Machine-learning estimates, not calculations

{"compound": "m-hafnium oxide", "system": "nearest-neighbor Mg_Hf–Mo_Hf pair", "method": "ML-estimated DFT-HSE06", "remark": "shallow levels aren't counted", "(2-/3-) level relative to the valence band maximum [eV]": 5.04}